To the reader: each result here is what a machine-learned model estimates the named functional would give, not a calculation or measurement. Some random noise has been added.

For Ge occupying one Si site at the interface of Sb on Si(111) (remark: an idealized interface), the segregation energy (energy change on moving the dopant from inside the semiconductor to its most stable interface site) at the ML-r2SCAN level of theory is -0.23 eV.
The ML-r2SCAN segregation energy (dopant energy at the best interface site minus that inside the semiconductor) for the Ge-on-Si substitution sitting between the MoAl5 film and the Si(111) surface (remark: an idealized interface) is 0.01 eV.
The bulk-to-interface segregation energy for an interstitial Ti atom in the interfacial region of amorphous HfTiO4/Si(001) (remark: an idealized interface; a learned potential made the glass), according to ML-r2SCAN, is -1.62 eV.
The ML-r2SCAN prediction for the interface segregation energy of an extra Au atom between lattice sites in the interfacial region of ZrAg/Si(001) (remark: an idealized interface) is -3.0 eV.
The interfacial segregation energy that ML-r2SCAN assigns to Bi at a site normally held by Si at the plane of contact between Sc2Pt (relaxed from COD 2106085) and Si(001) (remark: an idealized interface) is -1.0 eV.
We report the ML-r2SCAN segregation energy (dopant energy at the best interface site minus that inside the semiconductor) for an extra Mo atom between lattice sites at an interface site in the Mo3Ge/Si(001) stack (remark: an idealized interface) as -3.37 eV.
Result for the Pd interstitial in the interfacial region of amorphous Dy0.6Hf0.4O1.7/SiGe3(001) (remark: an idealized interface; a learned potential made the glass), ML-r2SCAN level, interfacial segregation energy (energy at the preferred interface site, taking the semiconductor interior as zero): about -1.6 eV.
The predicted interface segregation energy (referenced to the dopant inside the semiconductor, negative if the best interface site attracts it) for the N_i defect where ErSi meets Si(110) (remark: an idealized interface), using ML-r2SCAN, is about -3.08 eV.
ML-r2SCAN puts the interface segregation energy for interstitial Nb at the boundary between Si(111) and a film of PtIn2 (relaxed from COD 9009697) (remark: an idealized interface) at -1.8 eV.
What does ML-r2SCAN give for the interfacial dopant segregation energy of Bi at a site normally held by Ge where Hf5Si3 meets Ge(110) (remark: an idealized interface)? -1.22 eV.
